Machine-learning estimates, not calculations

ML-r2SCAN+rVV10 predicts that Fm-3m LaSb(100) on F-43m GaP(110) (remark: this method failed a lab check: work of separation) has a work of interfacial separation of 0.72 J/m2.
ML-r2SCAN+rVV10 gives the Mg(0001)/TaN-ended Ta2N(10−11) (ε-Fe2N type) interface (remark: this method has passed no lab check, and failed one on pairs that react) a work of separation (WoS) of 1.99 J/m2.
ML-r2SCAN+rVV10 predicts that P6_3/mmc RhTe(10-10) deposited on Im-3m W(110) has a work of interfacial separation of 2.97 J/m2.
ML-r2SCAN+rVV10 gives Fm-3m YSe(100) deposited on Fm-3m TbN(100) (remark: this method failed a lab check: work of separation) a work of interfacial separation of 1.15 J/m2.
ML-r2SCAN+rVV10 predicts that P4_132 Mo3Al2C(110) deposited on Cmcm Nb2B3(010) has a work of interfacial separation of 4.58 J/m2.
ML-r2SCAN+rVV10 predicts that P63/mmc Nb2AlC(0001) on Fm-3m Cs2TeBr6(100) (remark: this method failed a lab check: work of separation) has a work of interfacial separation of 0.82 J/m2.
ML-r2SCAN+rVV10 gives Fd-3m YPt2(111) on Pm-3m PrHg(111) a work of interfacial separation of 3.23 J/m2.
ML-r2SCAN+rVV10 predicts that Cmcm Fe3Al2Si4(001) deposited on Fm-3m BaSe(100) (remark: this method failed a lab check: work of separation) has a work of interfacial separation of 0.99 J/m2.
ML-r2SCAN+rVV10 gives Fm-3m Co2MnSi(110) deposited on Fm-3m ErAs(100) a work of interfacial separation of 2.08 J/m2.
ML-r2SCAN+rVV10 gives F-43m BP(110) deposited on Pnma YScO3(001) a work of interfacial separation of 2.14 J/m2.
ML-r2SCAN+rVV10 gives P2/c ZnWO4(010) deposited on Aea2 Si2CN4(100) a work of interfacial separation of 1.47 J/m2.
ML-r2SCAN+rVV10 predicts that Fm-3m AcH2(110) deposited on Pm-3m TmMg(100) has a work of interfacial separation of 1.57 J/m2.
ML-r2SCAN+rVV10 predicts that P-3m1 PtSe2(0001) deposited on R-3m RbSmS2(10-11) (remark: this method failed a lab check: work of separation) has a work of interfacial separation of 0.24 J/m2.
ML-r2SCAN+rVV10 gives Fm-3m Co2FeAl(100) on P63/mmc Co(10-10) a work of interfacial separation of 4.37 J/m2.
ML-r2SCAN+rVV10 gives P213 PtAl(110) on P-6m2 NbN(10-10) a work of interfacial separation of 2.03 J/m2.
ML-r2SCAN+rVV10 predicts that C2/m AlNbO4(20-1) deposited on Fm-3m Ar(111) has a work of interfacial separation of 0.18 J/m2.